Machine-learning estimates, not calculations

ML-estimated HSE06 run on 4H-SiC [P63mc], Sb on C's site next to Sc on Si's site (remark: shallow levels aren't counted) finished: transition level above valence band (+1/0) = 0.79 eV
ML-predicted HSE06 run on HfO2 [P21/c], interstitially diffusing Si, q = 0, monoclinic finished: migration barrier = 2.33 eV